## Ni4AlZn3 (R3)
ML-r²SCAN, quasi-harmonic to first order results
mean linear thermal expansion coefficient at 300 K from r2SCAN: 13.5 10⁻⁶/K

## Co7B7As2P12 (Cm)
ML-r²SCAN, quasi-harmonic to first order results
mean linear thermal expansion coefficient at 300 K from r2SCAN: 6.0 10⁻⁶/K

## AgZn2AlS4 (I-42m)
ML-r²SCAN, quasi-harmonic to first order results
mean linear thermal expansion coefficient at 300 K from r2SCAN: 7.1 10⁻⁶/K

## Sc3Ti8NiN8 (P1)
ML-r2SCAN results
mean linear CTE at 300 K: 6.9 10⁻⁶/K

## CsMoS2 (P-43m)
ML-r²SCAN+rVV10 results
mean linear CTE at 300 K: 15.6 10⁻⁶/K

## Sm4MgGa6Fe6 (Im-3m)
ML-r²SCAN, quasi-harmonic to first order results
mean linear thermal expansion coefficient at 300 K from r2SCAN: 13.5 10⁻⁶/K

## Hf2TiZnN2 (P21/m)
ML-r²SCAN, quasi-harmonic to first order results
mean linear thermal expansion coefficient at 300 K from r2SCAN: 7.4 10⁻⁶/K

## ZrScNiSe3 (P-3m1)
ML-r²SCAN, quasi-harmonic to first order results
mean linear thermal expansion coefficient at 300 K from r2SCAN: 14.5 10⁻⁶/K

## Zr9In2Co9C2 (P-6m2)
ML-r2SCAN results
mean linear CTE at 300 K: 9.0 10⁻⁶/K

## PrSiBi (Cmcm)
ML-r²SCAN+rVV10, quasi-harmonic to first order results
mean linear thermal expansion coefficient at 300 K from r2SCAN: 11.8 10⁻⁶/K

## V4Ta2P5 (C2/m)
ML-r²SCAN, quasi-harmonic to first order results
mean linear thermal expansion coefficient at 300 K from r2SCAN: 7.8 10⁻⁶/K

## Al3Ni4Ge12P4Pd (P4/mmm)
ML-r2SCAN results
mean linear CTE at 300 K: 9.4 10⁻⁶/K